Surrogate-model predictions

Compound	Theory	Remark	Result
cubic Pd(111) on trigonal SiO2(01-11)	ML-predicted r2SCAN+rVV10	this method failed a lab check: work of separation	interface separation energy 1.58 J m-2
monazite-type LaPO4(010)/Cd(0001) interface	ML-predicted r2SCAN+rVV10	this method failed a lab check: a work of adhesion's change between two substrates	work of interfacial separation per unit area 0.35 J m-2